crystal & space group & theory & enthalpy of formation [eV/atom] \\
\hline
KAgO$_{2}$ & No. 12 & ML-r2SCANh & -0.78 \\
Sr$_{5}$CrAgPbO$_{10}$ & No. 12 & ML-r2SCAN+rVV10 & -2.38 \\
Mg3Ni4Ga & I4/mmm & ML-PBEsol & -0.24 \\
Cu$_{2}$SiO$_{3}$(O$_{2}$) & No. 13 & ML-r2SCAN & -1.39 \\